Neural-network predictions for materials that may not exist (not simulated directly)

ML-DFT-HSE06 run on Ag1 Br6 Rb2 Rh1 (Fm3̄m) finished: estimated energy band gap = 1.64 eV